Machine-learning estimates, not calculations

Within surrogate HSE06, a H_i interstitial beside P substituting for N in h-BN (remark: shallow levels aren't counted) is found to have a +1/-1 level relative to the VBM of 3.16 eV. Within estimated HSE06, Cl occupying one O site and Be substituting for Cu side by side in Cu2O in Pn-3m is found to have an energy gain upon Be_Cu(+1) + Cl_O(0) → Be_Cu–Cl_O(+1) of 0.58 eV. Within ML-HSE06, a complex of a Ga atom occupying a C site and P replacing a C atom in diamond is found to have a pair binding energy for a Fermi level at mid-gap of -0.34 eV. Within ML-r2SCAN, interstitial F atoms in Ta in Im-3m (bcc) is found to have a migration barrier of 0.79 eV. Within ML-predicted HSE06, carbon in place of one hafnium atom paired with a sodium interstitial in monoclinic HfO2 in P21/c is found to have a binding energy of the pair in charge state -5 of 2.58 eV. Li_Ti + V_Ti complex in hcp Ti was studied in ML-estimated r2SCAN, where its migration energy equals 0.72 eV. Within ML-HSE06, a vacant Ga site paired with a Li interstitial in monoclinic Ga2O3 (remark: shallow levels aren't counted) is found to have a thermodynamic charge transition level (-1/-2) from the valence band of 1.71 eV. Within ML-predicted HSE06, the 1NN complex of the H interstitial with the As_N substitutional defect in wurtzite AlN is found to have an equilibrium binding energy at the conduction band's bottom of 0.28 eV. Hf in place of one Ga atom paired with a N vacancy in wurtzite GaN was studied in surrogate HSE06, where its binding energy associated with Hf_Ga(+1) + v_N(-1) → Hf_Ga–v_N(0) equals 1.16 eV. Within ML-HSE06, a Ba atom occupying a Si site next to O on the N site in beta-Si3N4 (remark: shallow levels aren't counted) is found to have a transition level above valence band (+1/0) of 1.19 eV. Within ML-estimated HSE06, interstitial Li next to interstitial Li in zinc-blende GaAs (remark: shallow levels aren't counted) is found to have a thermodynamic charge transition level (+2/0) from the valence band of 1.26 eV. The +2 state of mobile interstitial Te in Y2O3 (bixbyite) was studied in estimated r2SCAN, where its migration barrier equals 1.51 eV. Within estimated HSE06, Re on W's site next to Zn on W's site in 2H-WS2 in P63/mmc (remark: shallow levels aren't counted) is found to have a transition level above valence band (0/-1) of 0.24 eV. The nearest-neighbour pair of the Fe interstitial and Se on the S sublattice in zinc-blende ZnS in F-43m was studied in ML-HSE06 (remark: shallow levels aren't counted), where its transition level for +2/+1 relative to the VBM equals 0.84 eV. Ga on C's site next to interstitial Ni in 4H-SiC was studied in ML-predicted HSE06, where its energy gain upon Ga_C(0) + Ni_i(0) → Ga_C–Ni_i(0) equals 1.13 eV. Within ML-estimated HSE06, Al occupying one Mo site immediately neighbouring P occupying one S site in bulk 2H-MoS2 is found to have a binding energy of the -2 complex of -0.25 eV. Within ML-estimated HSE06, an O_i interstitial beside C on the As site in zinc-blende BAs is found to have an equilibrium binding energy at mid-gap of 0.71 eV. A nearest-neighbor pair of a Si vacancy and N on the O site in Si2N2O in Cmc21 was studied in estimated HSE06 (remark: shallow levels aren't counted), where its -4/-5 thermodynamic level (from VBM) equals 5.34 eV. Within ML-HSE06, a complex of an Y_Al substitution and a N interstitial in alpha-Al2O3 in R-3c is found to have a binding energy (positive if they attract) (Y_Al(0) + N_i(+1) → Y_Al–N_i(+1)) of 0.41 eV. C on O's site next to Ti on Ge's site in rutile GeO2 in P42/mnm was studied in ML-HSE06, where its association energy for C_O(+2) + Ti_Ge(0) → C_O–Ti_Ge(+2) equals 0.08 eV. Within ML-HSE06, a Mg_Ge substitution paired with a vacancy on the germanium site in germanium (remark: shallow levels aren't counted) is found to have a -1/-2 level below the conduction band minimum of 0.49 eV. Within ML-r2SCAN, N(i), q = -3 in rutile SnO2 is found to have a long-range migration barrier of 1.39 eV. Within ML-estimated HSE06, a Be_Si substitution beside Ag substituting for Si in α-quartz SiO2 in P3221 is found to have a complex binding energy, Ag_Si(-2) + Be_Si(-2) → Ag_Si–Be_Si(-4) of -1.55 eV. The +2 state of interstitial Ba atoms in bixbyite In2O3 was studied in surrogate r2SCAN, where its activation energy for migration equals 1.96 eV.